Surrogate-model predictions

MgAg(111) [Pm3̄m]/Ta(100) [Im3̄m] | surrogate r2SCAN+rVV10 | ideal work of separation (W_sep) 3.06 J/m2
TiS₃(001) [P2₁/m]/Sr₃SiO(100) [Pnma] | surrogate r2SCAN+rVV10 | ideal work of separation (W_sep) 1.35 J/m2
Pnma Pt3Ge2(100) on P63/mmc Zn(0001) | surrogate r2SCAN+rVV10 | ideal work of separation (W_sep) 2.68 J/m2
Ni₃Si(100) [Pm3̄m]/NbSb₂(001) [C2/m] | surrogate r2SCAN+rVV10 | ideal work of separation (W_sep) 3.98 J/m2
Cmcm HfSi2(021) on I4mm BaSrTi2O6(100) [perovskite (110)] | surrogate r2SCAN+rVV10 (remark: this method failed a lab check: work of separation) | ideal work of separation (W_sep) 1.21 J/m2
MoSi₂(001) [I4/mmm]/Nb₄O₅(100) [P4₂/nmc] | surrogate r2SCAN+rVV10 | ideal work of separation (W_sep) 3.7 J/m2
R-3m Pt3Te4(0001) on R-3 MgPSe3(0001) | surrogate r2SCAN+rVV10 (remark: this method failed a lab check: work of separation) | ideal work of separation (W_sep) 0.26 J/m2
Fm-3m Au(110) on P6/mmm LaZn5(11-21) | surrogate r2SCAN+rVV10 | ideal work of separation (W_sep) 2.87 J/m2
Sb₂Te(0001) [P3̄m1]/NbSb₂(001) [C2/m] | surrogate r2SCAN+rVV10 | ideal work of separation (W_sep) 1.49 J/m2
TaN(101̄0) [P6̄m2]/CsBr(100) [Pm3̄m] | surrogate r2SCAN+rVV10 (remark: this method failed a lab check: work of separation) | ideal work of separation (W_sep) 0.25 J/m2
C(0001) (graphite structure)/Au(111) interface | surrogate r2SCAN+rVV10 (remark: this method failed its lab check) | separation work 0.47 J/m2
P63/mmc NbSe2(0001) on I4/mmm Ca4As2O(101) | surrogate r2SCAN+rVV10 (remark: this method failed a lab check: work of separation) | ideal work of separation (W_sep) 0.93 J/m2
ZrGe(001) [Pnma]/CdS(110) [F4̄3m] | surrogate r2SCAN+rVV10 (remark: this method failed a lab check: work of separation) | ideal work of separation (W_sep) 1.19 J/m2
Ru₂Si(001) [Pnma]/Cr₃C(011) [Pnma] | surrogate r2SCAN+rVV10 | ideal work of separation (W_sep) 5.13 J/m2
Sc₂C(0001) [P3̄m1]/Ti₄O₅(101) [I4/m] | surrogate r2SCAN+rVV10 | ideal work of separation (W_sep) 2.75 J/m2
Ag₂ZnSnS₄(001) [I4̄2m]/Cs₂HgO₂(001) [I4/mmm] | surrogate r2SCAN+rVV10 | ideal work of separation (W_sep) 0.48 J/m2
CuCl(110) [F4̄3m]/RbN₃(101) [I4/mcm] | surrogate r2SCAN+rVV10 | ideal work of separation (W_sep) 0.42 J/m2
YbHg(110) [Pm3̄m]/CaAg(001) [Cmcm] | surrogate r2SCAN+rVV10 | ideal work of separation (W_sep) 1.54 J/m2
Y₂BiO₂(001) [I4/mmm]/Hf₂Ge(101) [I4/mcm] | surrogate r2SCAN+rVV10 | ideal work of separation (W_sep) 1.96 J/m2
SrRuO₃(100) [Pnma]/Sr₂Nb₂O₇(010) [Cmc2₁] | surrogate r2SCAN+rVV10 (remark: this method failed a lab check: work of separation) | ideal work of separation (W_sep) 1.87 J/m2
Cu(110) [Fm3̄m]/TiIr₃(100) [Pm3̄m] | surrogate r2SCAN+rVV10 | ideal work of separation (W_sep) 3.94 J/m2
LuIr₂(110) [Fd3̄m]/Ti₂InN(0001) [P6₃/mmc] | surrogate r2SCAN+rVV10 | ideal work of separation (W_sep) 5.15 J/m2
InGa₃N₄(010) [Cm] [wurtzite (11-20)]/CoAsS(100) [Pca2₁] | surrogate r2SCAN+rVV10 | ideal work of separation (W_sep) 1.55 J/m2
CoPt(001) [P4/mmm]/LaAlO₃(110) [Pm3̄m] | surrogate r2SCAN+rVV10 (remark: this method failed a lab check: work of separation) | ideal work of separation (W_sep) 1.74 J/m2